Task: estimate the ML-HSE result for interstitial tellurium (Te_i) in Y2OTe2 [Immm, orthorhombic] (remark: further charges may be stable).
Answer: E(0/−) - E_VBM 1.24 eV

Task: estimate the ML-r²SCAN result for Mn2Pd5As [Cmmm].
Answer: predicted energy gap 0.00 eV

Q: What does ML-r²SCAN+rVV10 give for Co (0001) on top of Fe2P-structured Pd2Si (10−11) (remark: this method failed a lab check)?
A: The work of separation (WoS) is 3.10 J m⁻².

Q: What does ML-HSE give for beryllium on the boron site (Be_B) in boron nitride (BN) [P63/mmc, hexagonal] (remark: further charges may be stable)?
A: The E(0/−) - E_VBM is 0.69 eV.